Surrogate-model predictions

ML-estimated hybrid DFT (HSE06) run on monoclinic HfO2 (P21/c), N on O's site next to interstitial Cr (remark: shallow levels aren't counted) finished: ε(0/-) − Ev = 4.1 eV
surrogate hybrid DFT (HSE06) run on monoclinic ZrO2 (P21/c), Ba on Zr's site next to Hf on Zr's site (remark: shallow levels aren't counted) finished: ε(+/0) − Ev = 0.66 eV
ML-estimated hybrid DFT (HSE06) run on 4H-SiC (P63mc, #186), Be-Ga pair (Be_i–Ga_C) (remark: shallow levels aren't counted) finished: ε(2+/+) − Ev = 0.17 eV
estimated hybrid DFT (HSE06) run on wurtzite GaN, F-C pair (F_i–C_N) (remark: shallow levels aren't counted) finished: ε(-/2-) − Ev = 1.88 eV